formula	symmetry	case	method	ΔE_f [eV]
Tl4Zr2Hf2Se2S9	#11	V_Zr[0] defect, zirconium-rich environment	ML-r2SCAN	7.31
VAu8Al2	Cm	neutral V vacancy, V-rich	ML-r2SCAN	1.00
BeC4O4·4H2O	#63	V_C[0] defect, carbon-rich environment	ML-r2SCAN	1.04
ordered Hg0.5Cd0.5Po	#160	V_Cd[0] defect, cadmium-rich environment	ML-r2SCAN	1.54